Estimates, from a fitted model

Table. ML-estimated nanoindentation hardness [gigapascals].
Ru3N2O9, 6.2
Bi1.31Ga0.69Pt, 3.20
NdPtNi, 5.1
EuSmNiS3, 2.75
BaAl2SnS6, 3.47
Ta4RuO3, 11.2
Mn3C2, 16.4
SrCa3Sn2, 1.81
Mn1.91Zn1.09In (space group P-43m, No. 215), 3.17
Zr0.7Ta0.3C (space group Fm-3m, No. 225), 28.4
CaNiSi, 5.3
GaIr2, 6.6
V0.95Ge3.05, 5.7
CaZrZnC2, 8.1
SiW (space group I4_1/amd, No. 141), 12.1
AlCoCrMnNi, 4.90
EuSc5Ge7, 4.63
B12Te, 29.3
Tl2Si(CeAs3)2, 3.83
As12Se (space group R-3m, No. 166), 2.04
Pt0.98Au0.02, 0.75
Dy(TiAu)2, 3.08
Sc3Si2, 8.5
Cr1.39V1.61Ga, 5.8